Rough figures, taken from calculations and perturbed at random

Q: What does approximate HSE06 give for a single O vacancy next to one F atom in place of a host O atom in baddeleyite (ZrO2)?
A: The transition level for 0/-1 relative to the VBM is 4.77 eV.